ML-HSE06+D3 predicts that Hg4ZnS5 (space group R3m) has a formation energy from the elements of -0.3 eV per atom.
ML-r2SCAN predicts that LaZr<sub>2</sub>Si<sub>4</sub> (space group Immm, orthorhombic) has a formation energy from the elements of -0.8 eV per atom.
ML-HSE06+D3 gives Be<sub>2</sub>AuAlPt<sub>4</sub> (space group I-42m, tetragonal) a formation energy from the elements of -0.7 eV per atom.
ML-r²SCAN+rVV10 gives Mg<sub>2</sub>Sn<sub>2</sub>Bi (space group P2<sub>1</sub>/m, monoclinic) a formation energy from the elements of 0.0 eV per atom.
ML-r2SCAN predicts that Hf<sub>5</sub>Sc<sub>3</sub>Ga<sub>3</sub>Ge<sub>6</sub>O<sub>31</sub> (space group Pm, monoclinic) has a formation energy from the elements of -2.8 eV per atom.
ML-r2SCAN gives Ca<sub>2</sub>Cu<sub>6</sub>Ge<sub>3</sub> (space group Im-3m, cubic) a formation energy from the elements of -0.3 eV per atom.
ML-r2SCAN predicts that Zr<sub>2</sub>NiGa (space group Fm-3m, cubic) has a formation energy from the elements of -0.4 eV per atom.
ML-r2SCAN predicts that Sr<sub>2</sub>Ti<sub>3</sub>ReTe<sub>2</sub>O<sub>12</sub> (space group Fm-3m, cubic) has a formation energy from the elements of -2.5 eV per atom.